amorphous Al98Zr2 oxide by ML-r²SCAN with HSE06's shift (remark: a learned potential made the glass; this method failed a lab check) → predicted Tauc bandgap Eg 5.66 eV
amorphous Si62K21B17 oxide by ML-r²SCAN with HSE06's shift (remark: a learned potential made the glass; this method failed a lab check) → predicted Tauc bandgap Eg 6.77 eV
non-crystalline As–Sb–Se (56 at.% As, 34 at.% Sb and 10 at.% Se) by ML-r²SCAN with HSE06's shift (remark: a learned potential made the glass; this method failed a lab check) → predicted Tauc bandgap Eg 0.44 eV
non-crystalline tellurium titanium oxide (Te0.62Ti0.38O2) by ML-r²SCAN with HSE06's shift (remark: a learned potential made the glass; this method failed a lab check) → predicted Tauc bandgap Eg 3.57 eV
amorphous N58Hf24Mg18 oxide by ML-r²SCAN with HSE06's shift (remark: a learned potential made the glass; this method failed a lab check) → predicted Tauc bandgap Eg 4.51 eV
non-crystalline Si-Al-Zr-O-N (cation ratio Si:Al:Zr = 52:29:19, N/(N+O) = 0.24) by ML-r²SCAN with HSE06's shift (remark: a learned potential made the glass; this method failed a lab check) → predicted Tauc bandgap Eg 4.27 eV
non-crystalline TaZrSnSiOx (Ta:Zr:Sn:Si = 50:20:16:14) by ML-r²SCAN with HSE06's shift (remark: a learned potential made the glass; this method failed a lab check) → predicted Tauc bandgap Eg 4.70 eV
non-crystalline Ge–Sb–Te–Se (59 at.% Ge, 10 at.% Sb, 16 at.% Te and 15 at.% Se) by ML-r²SCAN with HSE06's shift (remark: a learned potential made the glass; this method failed a lab check) → predicted Tauc bandgap Eg 0.38 eV